ML-HSE06 gives Al_Ge in ordered CdGe0.5Si0.5As2 in I-4 (remark: further charges may be stable) a transition level above valence band (0/-1) of 0.01 eV.
ML-HSE06 gives v_S in K6MgS4 in P6_3mc (remark: further charges may be stable) a transition level above valence band (0/-1) of 3.72 eV.
ML-r²SCAN+rVV10 with HSE06 band edges predicts that As_Se in Ba2P2Se6 in P2_1/c (remark: further charges may be stable) has a transition level above valence band (0/-1) of 1.36 eV.
ML-HSE06 gives N_O in Mo2O9Zn3 in P2_1/m (remark: further charges may be stable) a transition level above valence band (0/-1) of 1.48 eV.
ML-HSE06 gives vanadium at the Hf position in BeHfO3 in R3c (remark: further charges may be stable) a transition level above valence band (0/-1) of 2.91 eV.
ML-HSE06 gives Al_Ca in AlAs3Ca3 in P6_3/m (remark: further charges may be stable) a transition level above valence band (0/-1) of 1.39 eV.
ML-HSE06 predicts that N_Pa in La3PaRb3S8 in R-3m (remark: further charges may be stable) has a transition level above valence band (0/-1) of 1.15 eV.
ML-DD-RSH-CAM gives Li_Zn in CN2Zn in I-42d (remark: further charges may be stable) a transition level above valence band (0/-1) of 1.63 eV.
ML-r²SCAN+rVV10 with HSE06 band edges gives S_Mo in ordered W0.5Mo0.5S2 in Cmm2 (remark: further charges may be stable) a transition level above valence band (0/-1) of 0.73 eV.
ML-HSE06 predicts that v_O in AsCuO4Rb2 in P2_1/m (remark: further charges may be stable) has a transition level above valence band (0/-1) of 3.01 eV.
ML-DD-RSH-CAM predicts that Al_Ge in BaF6Ge in R-3m (remark: further charges may be stable) has a transition level above valence band (0/-1) of 4.20 eV.
ML-DD-RSH-CAM predicts that C_P in P2Pt in Pa-3 (remark: further charges may be stable) has a transition level above valence band (0/-1) of 0.00 eV.